Approximate values from a learned model for possibly hypothetical materials (not calculations).

With ML-r2SCAN meta-GGA, we obtain for CaAlGe [P63/mmc] a reflectance (450 nm) of 49 %. With ML-r2SCAN meta-GGA, we obtain for Y4TaSi4MoRh2 [Pmmm] a reflectance (450 nm) of 47 %. With ML-r2SCAN+rVV10, we obtain for LiPd3RhSe3S4 [P31m] a reflectance (450 nm) of 49 %. Calculations on CaZr4S5 [R-3m] with ML-r2SCAN meta-GGA yield a reflectance (450 nm) of 47 %. With ML-r2SCAN meta-GGA, we obtain for LaY3Ni4Sn20Au12 [Immm] a reflectance (450 nm) of 59 %. Calculations on Hf3ZrIn2 [P-3m1] with ML-r2SCAN meta-GGA yield a reflectance (450 nm) of 49 %. Calculations on Sr2Cu4SnAs3 [P-4m2] with ML-r2SCAN meta-GGA yield a reflectance (450 nm) of 38 %. With ML-r2SCAN meta-GGA, we obtain for CaY3Tl6In51Ir2 [Cm] a reflectance (450 nm) of 76 %. Calculations on Dy9InNi6Sn14 [P-6m2] with ML-r2SCAN meta-GGA yield a reflectance (450 nm) of 50 %. With ML-r2SCAN meta-GGA, we obtain for SrIn2Zn9 [R-3m] a reflectance (450 nm) of 78 %. With ML-r2SCAN+rVV10, we obtain for ScPbTe4 [P2/m] a reflectance (450 nm) of 40 %. Calculations on FeCuCr [P6222] with ML-r2SCAN meta-GGA yield a reflectance (450 nm) of 58 %. With ML-r2SCAN meta-GGA, we obtain for W4SnSiC2 [P-6m2] a reflectance (450 nm) of 47 %. Calculations on Co3Sn6Ge7Rh18W [I-4m2] with ML-r2SCAN meta-GGA yield a reflectance (450 nm) of 51 %. Calculations on MgPt2Au8 [C2/m] with ML-r2SCAN meta-GGA yield a reflectance (450 nm) of 53 %. Calculations on YMgAu2Al2 [R3c] with ML-r2SCAN meta-GGA yield a reflectance (450 nm) of 42 %. With ML-r2SCAN meta-GGA, we obtain for Sc8Sb3AsN4 [P63/mmc] a reflectance (450 nm) of 40 %. With ML-r2SCAN meta-GGA, we obtain for Mg4Sc6Pa3Te4Pd5 [Cmmm] a reflectance (450 nm) of 40 %. Calculations on La2Hf3VNi3Pd12 [Pm] with ML-r2SCAN meta-GGA yield a reflectance (450 nm) of 51 %. With ML-r2SCAN meta-GGA, we obtain for Sr2Al7 [R-3m] a reflectance (450 nm) of 68 %. Calculations on LiPtSn [P63/mmc] with ML-r2SCAN meta-GGA yield a reflectance (450 nm) of 48 %. With ML-r2SCAN meta-GGA, we obtain for Nb12FeCo7IrRu9 [P2/m] a reflectance (450 nm) of 59 %. Calculations on Li9La2Ti9Zn6 [P-6m2] with ML-r2SCAN meta-GGA yield a reflectance (450 nm) of 57 %. With ML-r2SCAN meta-GGA, we obtain for Mo4Lu2CO [Pc] a reflectance (450 nm) of 51 %.